crystal  space group  functional  plasma frequency [eV]
BaMg$_{2}$PtCu  No. 107  ML-DFT (r2SCAN)  4.6
VCr$_{3}$Rh$_{12}$  No. 123  ML-DFT (r2SCAN)  5.3
La$_{3}$CuAu$_{2}$Ga$_{3}$  No. 189  ML-DFT (r2SCAN)  3.0
Y$_{4}$CPd$_{5}$  No. 12  ML-r2SCAN+rVV10  3.0
Tb2Co7Ga3  P6/mmm  ML-DFT (r2SCAN)  2.9
Sc$_{4}$CuC$_{2}$Se  No. 187  ML-DFT (r2SCAN)  2.4
SrAu$_{2}$Ge  No. 62  ML-DFT (r2SCAN)  3.1
VRh4Zn2In  P4/mmm  ML-DFT (r2SCAN)  2.7
PdIn$_{2}$  No. 140  ML-DFT (r2SCAN)  6.8
Sr$_{2}$Ag$_{4}$RhAl$_{3}$  No. 115  ML-DFT (r2SCAN)  4.4
LaMnCoSi$_{2}$  No. 8  ML-DFT (r2SCAN)  2.0
Ti$_{4}$V$_{2}$Ga$_{3}$  No. 12  ML-DFT (r2SCAN)  1.7